Formula & Space group & Method & Interband ε2 (1.25 eV) \\
\hline
Ta3Mo3ReOs & Ia-3 & ML-r2SCAN & 41.0 \\
Y5Ge2In5 & C2/m & ML-r2SCAN & 27.5 \\
Sc$_6$NiSn$_2$ & P-62m & ML-r2SCAN & 19.2 \\
Au$_3$Ga$_{12}$Sn & P4/mmm & ML-r2SCAN & 57.7 \\